Estimated by a model fitted to DFT

AgGaSe<sub>2</sub>(101) with a CoGa<sub>3</sub>(100) overlayer by ML-predicted r2SCAN+rVV10 (remark: this method failed a lab check: work of separation) → ideal work of separation (W<sub>sep</sub>) 1.28 J m-2